| crystal | symmetry | case | method | remark | result |
|---|---|---|---|---|---|
| amorphous lanthanum aluminum calcium oxide (Al/(La+Al+Ca) = 0.29, Ca/(La+Al+Ca) = 0.17) | - | - | ML-r2SCAN+rVV10 | a learned potential made the glass | formation energy E_f -3.50 eV per atom |
| C4H8Br2MgN8 | P21/c | - | ML-HSE06 | - | estimated band gap 5.63 eV |
| Sc3S4 | Fd-3m, #227 | neutral V_S, S-rich conditions | ML-r²SCAN | - | defect formation enthalpy ΔH_f 4.58 eV |
| Cs6OCl4 | R-3c | (10-11) surface | ML-r2SCAN+rVV10 | - | γ_surf 0.25 J/m2 |
| NaCaBN2 | Pnma, #62 | for T = 300 K | ML-r²SCAN | - | isotopically pure lattice thermal conductivity 3.19 W/m-K |
| amorphous W30P13Se40Te17 | - | - | ML-r²SCAN | a learned potential made the glass | ε_s 15.4 |
| Zr2VO5 | Cc, #9 | - | ML-HSE06 | - | optical dielectric constant 4.91 |
| Zn2GaO2N | Cmc2_1, #36 | Ni_Zn | ML-HSE06 | further charges may be stable | (+1/0) donor level above the valence band 0.72 eV |
| amorphous Zn86Hf8As6 oxide | - | - | ML-r²SCAN | a learned potential made the glass | ε_s 13.3 |
| amorphous In47Sn24Si21Mg8 oxide | - | - | ML-r2SCAN+rVV10 | a learned potential made the glass | formation energy E_f -2.12 eV per atom |
| amorphous Ga–As–Se–S (17 at.% Ga, 32 at.% As, 13 at.% Se and 38 at.% S) | - | - | ML-r2SCAN+D3 | a learned potential made the glass | energy of formation -0.27 eV per atom |
| GaAs(110)/Sc3Si5 interface | - | - | ML-r2SCAN with HSE06 band edges | this method failed a lab check | Schottky barrier to the conduction band 0.47 eV |